Crystal	Symmetry	System	Theory	Remark	Result
Pt (111) in contact with MgO (110) (rock salt type)	-	-	ML-r²SCAN+rVV10 with HSE06 band edges	-	electron barrier height 3.63 eV
La$_{2}$Si$_{2}$O$_{7}$ (001) contacted by WSi$_{2}$ (001)	-	-	ML-r²SCAN+rVV10 with HSE06 band edges	this method failed a lab check	electron barrier height 2.86 eV
Mn$_{2}$Ni$_{4}$MoO$_{9}$	P4$_{3}$22	T = 300 K	ML-r²SCAN+U	-	lattice thermal conductivity without isotope scattering 8.0 W/(m K)
tetragonal copper zinc germanium sulfide	I-42m	-	ML-DFT (r2SCAN)	-	static dielectric constant κ 10.4
non-crystalline Te$_{89}$Ge$_{11}$	-	-	ML-r²SCAN+rVV10	a learned potential made the glass	energy of formation 0.11 eV atom⁻¹
YLaAu	Pmm2	-	ML-r²SCAN+rVV10	-	formation energy -0.64 eV atom⁻¹
Sr in Rh at 900 K	-	-	ML-DFT (r2SCAN)	-	grain-boundary segregation free energy ΔG$_{seg}$ -1.80 eV
Cu$_{3}$AlTe$_{4}$	I$\bar{4}$2m	(211) facet	ML-r²SCAN+rVV10	-	γ$_{surf}$ 0.58 J m-2
Sc2ZrP	Cmcm	-	ML-DFT (r2SCAN)	-	formation energy -0.91 eV atom⁻¹
Au	Fm-3m	dilute Zn solute	ML-DFT (r2SCAN)	-	enthalpy of dissolution of the solute from its elemental form -0.53 eV
CdSe (0001) contacted by VB$_{2}$	-	-	ML-r²SCAN with HSE06 band edges	this method failed a lab check	electron barrier height -0.44 eV
interface of GaAs$_{1-x}$P$_{x}$ (x = 0.25) with In$_{0.5}$Al$_{0.1875}$Ga$_{0.3125}$P on a (001) AlAs substrate	-	-	ML-HSE06 with spin–orbit coupling	this method failed a lab check	electron barrier from GaAs$_{0.75}$P$_{0.25}$ into In$_{0.5}$Al$_{0.1875}$Ga$_{0.3125}$P 0.16 eV
Mo$_{2}$RuSi	Immm	(100) facet	ML-DFT (r2SCAN)	-	γ$_{surf}$ 2.44 J m-2
P42/nmc HfO2(001) on 4H SiC(10-10), fit 3	-	-	ML-r²SCAN+rVV10 with HSE06 band edges	-	hole barrier from HfO$_{2}$ into SiC -3.03 eV
ScCu4Si2	C2221	-	ML-DFT (r2SCAN)	-	B$_{0}$ 138 GPa
Sc$_{3}$InTe$_{6}$	Cmc2$_{1}$	tellurium vacancy	ML-hybrid DFT (HSE06)	further charges may be stable	trap level E$_{t}$ − E$_{v}$ (+/0) 0.90 eV
BaSr$_{2}$SbN	P4/mmm	-	ML-DFT (r2SCAN)	-	B$_{0}$ 47.3 GPa
amorphous Ti98Al2 oxide	-	-	ML-DFT (r2SCAN)	a learned potential made the glass	static dielectric constant ε$_{0}$ 32.0
ScZr$_{2}$TaO	P4/mmm	Ta–Sc exchange defect, charge: 0	ML-r²SCAN+U	-	formation energy of a pair of neighbouring anti-site defects 1.50 eV
Sc7AlN8	R-3m	-	ML-r²SCAN, quasi-harmonic to first order	-	average linear CTE at 300 K (r2SCAN) 8.8 ppm/°C
BiSbO$_{3}$	P1	-	ML-DFT (r2SCAN)	-	direction-averaged coefficient of linear thermal expansion (CLTE) at 300 K 11.0 ppm/°C
c-BN (110) contacted by TaSi$_{2}$	-	-	ML-DFT (r2SCAN)	-	interface energy E$_{int}$ 4.03 J m-2
SrMg$_{2}$N$_{2}$ (10$\bar{1}$1)/ThO$_{2}$ (111) heterojunction	-	-	ML-r²SCAN+rVV10 with HSE06 band edges	-	hole barrier from SrMg$_{2}$N$_{2}$ into ThO$_{2}$ 3.24 eV
non-crystalline GeO$_{2}$-BaO (molar ratio 59:41)	-	-	ML-r²SCAN+rVV10	a learned potential made the glass	elastic modulus 49.8 GPa